Q: What does ML-r²SCAN+rVV10 give for Zn2AuSbO6 (Cc)?
A: The effective mass of a hole (m*h) is 3.21 m0.

Task: estimate the ML-r2SCAN result for Ba16AcLa7Al8O40 (Pbcn).
Answer: effective mass of a hole (m*h) 7.1 m0

Task: estimate the ML-r²SCAN+rVV10 result for Sr2CaS3 (P-3m1).
Answer: effective mass of a hole (m*h) 0.90 m0

Task: estimate the ML-r2SCAN result for Li5Ir3W2Br2O12 (P1).
Answer: effective mass of a hole (m*h) 3.8 m0

Task: estimate the ML-r²SCAN+rVV10 result for C11H10CrO3 (P21/m).
Answer: effective mass of a hole (m*h) 22.0 m0

Task: estimate the ML-r²SCAN+rVV10 result for CsNa2Ca2Cl7 (I4/mmm).
Answer: effective mass of a hole (m*h) 4.5 m0

Q: What does ML-r²SCAN+U give for Ba2V3Fe4P6O29 (C2/c)?
A: The effective mass of a hole (m*h) is 17.9 m0.

Q: What does ML-r2SCAN give for sulfuric anhydride (SO3) (Pna2_1)?
A: The effective mass of a hole (m*h) is 10.6 m0.

Task: estimate the ML-r2SCAN result for K2NHCu2O6 (C2/c).
Answer: effective mass of a hole (m*h) 9.4 m0

Q: What does ML-r2SCAN give for BaSrTi2N4 (P4mm)?
A: The effective mass of a hole (m*h) is 0.82 m0.

Q: What does ML-r²SCAN+U give for K4Li2FeCoF12 (Fm-3m)?
A: The effective mass of a hole (m*h) is 11.6 m0.

Task: estimate the ML-r2SCAN result for Ag8SiSe6 (Pmn21).
Answer: effective mass of a hole (m*h) 1.52 m0

Q: What does ML-r²SCAN+rVV10 give for Ca3Y2TiO8 (Cc)?
A: The effective mass of a hole (m*h) is 4.4 m0.

Task: estimate the ML-r²SCAN+rVV10 result for La5AuSe8 (I-4).
Answer: effective mass of a hole (m*h) 1.01 m0

Task: estimate the ML-r2SCAN result for Bi2TeO6 (Cmc2_1).
Answer: effective mass of a hole (m*h) 3.6 m0

Task: estimate the ML-r2SCAN result for bromine pentoxide (Br2O5) (P2_1/c).
Answer: effective mass of a hole (m*h) 3.3 m0

Q: What does ML-r2SCAN give for Sr3ZnGe2 (P2_1/c)?
A: The effective mass of a hole (m*h) is 1.29 m0.

Q: What does ML-r²SCAN+rVV10 give for YBi3S6 (P2_1/m)?
A: The effective mass of a hole (m*h) is 1.21 m0.

Task: estimate the ML-r²SCAN+U result for SiTi4O8 (C2/m).
Answer: effective mass of a hole (m*h) 4.7 m0

Q: What does ML-r²SCAN+rVV10 give for K2P2S6 (Immm)?
A: The effective mass of a hole (m*h) is 1.38 m0.

Task: estimate the ML-r2SCAN result for Mg3Cd(IO3)6 (Fdd2).
Answer: effective mass of a hole (m*h) 8.1 m0

Q: What does ML-r²SCAN+rVV10 give for zinc tungsten oxide (ZnWO4) (P2_1/c)?
A: The effective mass of a hole (m*h) is 1.81 m0.

Task: estimate the ML-r²SCAN+U result for K2Li4LaZn3Ga2F18 (P1).
Answer: effective mass of a hole (m*h) 6.2 m0

Task: estimate the ML-r²SCAN+rVV10 result for YIn2AlS6 (C2/c).
Answer: effective mass of a hole (m*h) 1.38 m0

Task: estimate the ML-r²SCAN+rVV10 result for Ga4Sn3O12 (P-1).
Answer: effective mass of a hole (m*h) 7.9 m0

Q: What does ML-r²SCAN+rVV10 give for Ga3AsS3 (Cm)?
A: The effective mass of a hole (m*h) is 0.74 m0.

Q: What does ML-r2SCAN give for La4AgO7 (P4mm)?
A: The effective mass of a hole (m*h) is 0.96 m0.

Task: estimate the ML-r2SCAN result for AgGa11O17 (P2).
Answer: effective mass of a hole (m*h) 10.8 m0

Q: What does ML-r2SCAN give for SrB2GeN4 (I-42m)?
A: The effective mass of a hole (m*h) is 1.12 m0.

Q: What does ML-r2SCAN give for CeZr7Cl2F14 (P-1)?
A: The effective mass of a hole (m*h) is 4.8 m0.

Q: What does ML-r2SCAN give for Cs3Pa3Al4V2Ir3O29 (Pmc2_1)?
A: The effective mass of a hole (m*h) is 6.7 m0.

Q: What does ML-HSE06 with spin-orbit coupling where it matters, averaged at 300 K give for Cd2SnAs2 (P-3m1) (carriers: holes)?
A: The average effective mass of holes with the HSE06 hybrid functional is 0.226 m0.